Q: What does an ML model of an independent-particle absorption spectrum (r2SCAN+D4, shifted to HSE06's gap) give for La2Ga2As3Se4S in P-1?
A: The refractive index at 589 nm is 3.47.

Q: What does ML-r2SCAN shifted to the HSE06 gap give for Na2KTaO4 in Imm2, no. 44?
A: The refractive index at 589 nm is 1.66.

Q: What does ML-r2SCAN shifted to the HSE06 gap+SOC give for La4Si2AsO8Cl in P21/m?
A: The refractive index at 589 nm is 2.17.

Q: What does ML-r2SCAN shifted to the HSE06 gap give for Eu4BiCl7O2 in P6_3mc, no. 186?
A: The refractive index at 589 nm is 2.10.

Q: What does ML-r2SCAN shifted to the HSE06 gap give for K2BePt2O6 in C2/m, no. 12?
A: The refractive index at 589 nm is 2.17.

Task: estimate the ML-r2SCAN+rVV10 shifted to the HSE06 gap result for Ca3As2 in Pnma, no. 62.
Answer: refractive index at 589 nm 3.43

Task: estimate the ML model of an independent-particle absorption spectrum (r2SCAN+rVV10, shifted to HSE06's gap) result for Ag2ZnSiTe4 in I-4, no. 82.
Answer: refractive index at 589 nm 3.53

Q: What does ML-r2SCAN+rVV10 shifted to the HSE06 gap give for FrK2F3 in C222_1, no. 20?
A: The refractive index at 589 nm is 1.49.

Task: estimate the ML-r2SCAN shifted to the HSE06 gap result for Pb2Ta2O3(SeO3)4 in C2/c, no. 15.
Answer: refractive index at 589 nm 2.09

Q: What does ML-r2SCAN+U shifted to the HSE06 gap give for Na3Cu3IO8 in R-3m, no. 166?
A: The refractive index at 589 nm is 2.06.

Q: What does ML-r2SCAN+U shifted to the HSE06 gap give for HfV3O6 in Pa-3, no. 205?
A: The refractive index at 589 nm is 2.46.

Q: What does ML-r2SCAN shifted to the HSE06 gap give for ScVRh2Sb2 in Pmn2_1, no. 31?
A: The refractive index at 589 nm is 5.50.

Task: estimate the ML-r2SCAN shifted to the HSE06 gap result for Cs4RbPu3O12 in C2221.
Answer: refractive index at 589 nm 2.21

Task: estimate the ML-r2SCAN+U shifted to the HSE06 gap result for Pb3Fe2(PO4)4 in P2_1/c, no. 14.
Answer: refractive index at 589 nm 1.95

Task: estimate the ML-r2SCAN shifted to the HSE06 gap result for ordered BeSiAs0.5P1.5 in C2, no. 5.
Answer: refractive index at 589 nm 3.21

Task: estimate the ML-r2SCAN shifted to the HSE06 gap result for Mg2MnWN4 in Pmn2_1, no. 31.
Answer: refractive index at 589 nm 2.41

Q: What does ML-r2SCAN+U shifted to the HSE06 gap give for Li2AgTc3C8 in R3m, no. 160?
A: The refractive index at 589 nm is 4.08.

Q: What does ML-r2SCAN+U shifted to the HSE06 gap give for Ba2FeMoO6 in Immm, no. 71?
A: The refractive index at 589 nm is 2.46.

Q: What does ML-r2SCAN shifted to the HSE06 gap give for K3LiSiO4 in P21/c?
A: The refractive index at 589 nm is 1.59.

Task: estimate the ML-r2SCAN+rVV10 shifted to the HSE06 gap result for Na3H2I5 in R-3m, no. 166.
Answer: refractive index at 589 nm 1.91

Q: What does ML-r2SCAN+rVV10 shifted to the HSE06 gap give for C8H14N4O6P2 in P-1, no. 2?
A: The refractive index at 589 nm is 1.74.

Task: estimate the ML-r2SCAN+rVV10 shifted to the HSE06 gap result for Na3Ba2NpTe6 in C2/m, no. 12.
Answer: refractive index at 589 nm 2.24

Task: estimate the ML-r2SCAN+rVV10 shifted to the HSE06 gap result for Cs2K3NaCl6 in C2/m, no. 12.
Answer: refractive index at 589 nm 1.59

Task: estimate the ML-r2SCAN+rVV10 shifted to the HSE06 gap result for CsK2BiCl4F2 in P2_1, no. 4.
Answer: refractive index at 589 nm 1.73

Task: estimate the ML-r2SCAN shifted to the HSE06 gap result for ordered Sn0.5Ge0.5TeMoO8 in P2/c, no. 13.
Answer: refractive index at 589 nm 2.18

Q: What does ML-r2SCAN shifted to the HSE06 gap give for Na2PdIr2S6 in P1, no. 1?
A: The refractive index at 589 nm is 3.54.

Task: estimate the ML-r2SCAN+U+rVV10 shifted to the HSE06 gap result for TlMn5Cl12 in C2/m, no. 12.
Answer: refractive index at 589 nm 1.91

Task: estimate the ML-r2SCAN+rVV10 shifted to the HSE06 gap result for Li2AgPI6 in R-3, no. 148.
Answer: refractive index at 589 nm 3.07

Q: What does ML-r2SCAN shifted to the HSE06 gap give for KRaF3 in Pm-3m, no. 221?
A: The refractive index at 589 nm is 1.49.

Q: What does ML-r2SCAN+rVV10 shifted to the HSE06 gap give for TlAgSr2I6 in R3?
A: The refractive index at 589 nm is 2.09.

Q: What does ML-r2SCAN shifted to the HSE06 gap give for AgPdH6 in P-1, no. 2?
A: The refractive index at 589 nm is 3.12.

Q: What does ML-r2SCAN shifted to the HSE06 gap give for KCd2RhO5 in Immm, no. 71?
A: The refractive index at 589 nm is 2.49.